# Neural-network predictions

With ML-r²SCAN, we obtain for the (01-11) surface of LiTiSCl3 (P-3) (from the bulk band edges) an ionisation energy of 7.09 eV.

With ML-r2SCAN+rVV10, we obtain for the (100) surface of Ba2HfS4 (I4/mmm) (from the bulk band edges) an ionisation energy of 5.09 eV.

With ML-r2SCAN+rVV10, we obtain for ZrTeSe2(210) (Pnma) (from the bulk band edges) an ionisation energy of 5.15 eV.

With ML-HSE, we obtain for S2O5(102) (P2_1) (from the bulk band edges) an ionisation energy of 9.48 eV.

With ML-HSE, we obtain for ZnCa2B6O12(-113) (P-1) (from the bulk band edges) an ionisation energy of 7.94 eV.

Calculations on the (100) surface plane of strontium lutetium chromium oxide (Sr3Lu2CrO9) (C2/m) (from the bulk band edges) with ML-r2SCAN+U yield an ionisation energy of 5.62 eV.

With ML-HSE, we obtain for SmO2H2Cl(001) (P2_1/m) (from the bulk band edges) (remark: 4f levels left out) an ionisation energy of 8.25 eV.

With ML-r²SCAN, we obtain for BaSbAsO6(0001) (P312) (from the bulk band edges) an ionisation energy of 4.38 eV.

Calculations on the (011) surface plane of strontium titanium oxide (SrTi6O13) (P-1) (from the bulk band edges) with ML-r²SCAN yield an ionisation energy of 7.52 eV.

Calculations on the (010) surface plane of magnesium beryllium platinum selenide (MgBe3Pt4Se12) (Pmn2_1) (from the bulk band edges) with ML-HSE yield an ionisation energy of 5.96 eV.

With ML-HSE, we obtain for the (102) surface of BeZr2CN4 (I-42m) (from the bulk band edges) an ionisation energy of 4.53 eV.

Calculations on SrSiP2(100) (Pna2_1) (from the bulk band edges) with ML-r²SCAN yield an ionisation energy of 4.25 eV.

With ML-r2SCAN+rVV10, we obtain for the (001) surface plane of cesium titanium sulfide (Cs2TiS3) (C2/m) (from the bulk band edges) an ionisation energy of 4.42 eV.

Calculations on the (11-2) surface plane of ruthenium selenide (RuSe4) (P-1) (from the bulk band edges) with ML-HSE yield an ionisation energy of 5.42 eV.

With ML-r²SCAN, we obtain for the (111) surface plane of gallium titanium oxide (Ga2Ti2O7) (P2/m) (from the bulk band edges) an ionisation energy of 7.47 eV.

With ML-r²SCAN, we obtain for the (110) surface plane of lutetium scandium aluminum oxide (LuScAl2O6) (Ibca) (from the bulk band edges) an ionisation energy of 6.55 eV.